Estimates, from a fitted model

Columns: ML-estimated volume per atom [Å³ per atom]; ML-estimated fusion temperature [K]
Ce1 Ge1 Ti2 = 20.9 1800
H16 Mg1 N1 S10 V1 = 14.33 544
Nb0.44V0.56C = 10.06 3138
F9 K4 O4 P1 V2 [#14] = 15.24 852
Ce0.4Nd0.6Mg3 = 25.7 1052
Dy2FeCu4Ge2 = 16.11 1315
Al1 O2 Sb2 Se4 = 24.3 870
Co1 F6 In1 = 13.19 1007
Ag5 Pb2 Se6 = 24.3 848
H<sub>6</sub>C<sub>5</sub>N<sub>4</sub>ClF = 10.79 403
K8Ti3OsBr24 = 31.6 758
Se2 Zr3 = 21.3 2163
W5Ge3 = 15.02 2096
Br2 La3 Si3 = 26.2 1555
NiY<sub>0.2</sub>Ho<sub>0.8</sub>Mn<sub>2</sub>O<sub>5</sub> = 11.08 1808
Br1 Cs2 F1 O3 = 23.0 712